Surrogate-model predictions

A F interstitial next to a Mn interstitial in quartz-type GeO2 was studied in ML-predicted HSE06 (remark: shallow levels aren't counted), where its ε(+1/0) referenced to the valence band edge equals 3.63 eV. The I interstitial [+1] in BAs (F-43m) (zinc-blende) was studied in ML-r2SCAN, where its migration energy equals 1.85 eV. Within ML-HSE06, the nearest-neighbour configuration of O on the C sublattice and the Mn_i defect in diamond is found to have a fixed-charge binding energy for O_C(0) + Mn_i(+1) → O_C–Mn_i(+1) of 4.29 eV. Within ML-HSE06, C on Ga's site next to interstitial Co in wurtzite GaN (P63mc) is found to have a stabilization energy of the pair in C_Ga(+1) + Co_i(+1) + 2 e⁻ → C_Ga–Co_i(0) of 1.58 eV. P occupying one Zr site adjacent to La occupying one Hf site in HfZrO4 (Pc) (an ordered alloy) was studied in surrogate HSE06, where its binding energy (positive if they attract) (between neutral defects) equals 4.66 eV. Bi migration by the vacancy mechanism in TaN (P-6m2) (WC-type, on Ta's site, paired with a vacancy of Ta) was studied in estimated r2SCAN, where its migration barrier equals 3.77 eV. Within ML-predicted HSE06, Hf on La's site next to W on La's site in hexagonal La2O3 (remark: shallow levels aren't counted) is found to have a ε(+3/+2) referenced to the valence band edge of 2.88 eV. Lu occupying one Ti site and Re substituting for Ti side by side in rutile TiO2 was studied in ML-HSE06, where its binding energy (positive if they attract) (Lu_Ti(-1) + Re_Ti(+1) → Lu_Ti–Re_Ti(0)) equals 0.15 eV. N at an interstitial site in the first coordination shell of Re occupying one Ga site in zinc-blende GaAs (F-43m) was studied in estimated HSE06, where its complex binding energy for total charge 0 equals 0.98 eV. Within surrogate HSE06, a complex of an interstitial Be atom and S on the Si sublattice at nearest-neighbour separation in silicon is found to have a fixed-charge binding energy (q = +1) of 1.04 eV. The -1 state of interstitial Br in ZnSe (F-43m) (zinc-blende) was studied in surrogate r2SCAN, where its migration barrier equals 0.87 eV. The Cd_Ga substitutional defect immediately neighbouring a single Sn atom replacing Ga in β-Ga2O3 was studied in estimated HSE06, where its binding energy for all-neutral constituents equals 3.71 eV. Within ML-HSE06, a Sn atom occupying an Al site next to a vacant Al site in wurtzite AlN (remark: shallow levels aren't counted) is found to have a thermodynamic 0/-1 level above the valence band of 2.04 eV. Within ML-HSE06, the 1NN complex of one Re atom in place of a host Zr atom with substitutional Sr on the Zr site in m-ZrO2 (remark: shallow levels aren't counted) is found to have a +3/+1 thermodynamic level (from VBM) of 0.66 eV. Within ML-predicted HSE06, cobalt migration by the interstitial mechanism in GaSb (F-43m) (zinc-blende, charge +1) is found to have a rate-limiting migration barrier of 0.48 eV. Within ML-estimated HSE06, the 0 state of interstitially diffusing S in Y2O3 (bixbyite) is found to have a migration barrier of 1.42 eV. Interstitial niobium diffusion in In2O3 (Ia-3) (bixbyite, charge +3) was studied in ML-estimated HSE06, where its hopping barrier for long-range diffusion equals 1.72 eV. Within surrogate HSE06, tin at a germanium site beside a silver atom occupying a germanium site in diamond-cubic Ge (Fd-3m) is found to have a complex binding energy, Ag_Ge(0) + Sn_Ge(0) → Ag_Ge–Sn_Ge(0) of 0.17 eV. Within ML-estimated HSE06, N on O's site next to interstitial Be in α-quartz SiO2 (remark: shallow levels aren't counted) is found to have an energy of the +1/-1 transition above the valence band top of 6.66 eV. The B_C-Pd_Si complex in β-SiC was studied in ML-estimated HSE06 (remark: shallow levels aren't counted), where its transition level above valence band (-1/-2) equals 2.11 eV. Sr on the Si sublattice and the Si monovacancy side by side in β-Si3N4 was studied in estimated HSE06 (remark: shallow levels aren't counted), where its (-4/-5) level measured from the valence band maximum equals 3.96 eV. Within ML-predicted HSE06, a nearest-neighbor pair of the O vacancy and substitutional C on the O sublattice in ceria (CeO2) (Fm-3m) (remark: shallow levels aren't counted) is found to have a E_C − ε(+1/0) of 1.13 eV. Within ML-estimated HSE06, interstitial palladium diffusion in Sc2O3 (Ia-3) (bixbyite, charge 0) is found to have a migration barrier of 0.79 eV. Within ML-estimated HSE06, Mo at a Zn site next to a missing O atom in wurtzite ZnO (P63mc) is found to have a binding energy (positive if they attract) (Fermi level at mid-gap) of -0.55 eV.